Al₂O₃ with a crystalline Hf₃TaN₄ metal gate / ML-r2SCAN (remark: a learned potential made the glass; this method failed a lab check) / effective workfunction Φ_eff: 4.93 eV
Sc₄KB₄O₂N (P3̄m1), V(O) (q = 0), O-rich chemical potentials / ML-r2SCAN / formation enthalpy: 6.62 eV
amorphous Bi₀.₅₉La₀.₁₈Si₀.₁₅W₀.₀₈O₁.₇ / ML-r2SCAN+rVV10 (remark: a learned potential made the glass) / energy of formation ΔE_f: -2.14 eV atom⁻¹
R-3m PdCoO2(0001) on P63/m Nb3Se4(10-10) / ML-r2SCAN+rVV10 (remark: this method failed a lab check) / work of separation per unit area: 2.80 J m-2
Ta3Ti5C3N4 (P63mc) / ML-r2SCAN / estimated energy gap: 0.00 eV
ZnMg₇Fr₆K₂H₂₄ (R3̄) / ML-HSE06 / estimated energy gap: 3.69 eV
HfO₂ with a Ca₃Zn metal gate, with 2 O/nm² at the interface / ML-r2SCAN (remark: a learned potential made the glass) / unrelaxed work of separation: 3.04 J m-2
RbNaS (P4/nmm), at 300 K / ML-r2SCAN+rVV10 / lattice thermal conductivity without isotope scattering: 2.04 W/m·K
Ag₇NiMnSe₄S₃ (R3̄) / ML-r2SCAN+rVV10 (remark: without LO-TO splitting) / highest Γ-point phonon frequency: 302 1/cm
amorphous Sn₀.₄₃In₀.₂₈P₀.₂₂W₀.₀₇O₂.₀₄ / ML-r2SCAN with HSE06's shift (remark: a learned potential made the glass; this method failed a lab check) / estimated Tauc gap energy E_T: 3.34 eV
Ca₆GeO₈ (Fm3̄m) / ML-r2SCAN / estimated energy gap: 3.34 eV
MoC₆N₂H₄Br₂ (P2₁) / ML-r2SCAN+rVV10 / shear modulus G: 7.3 GPa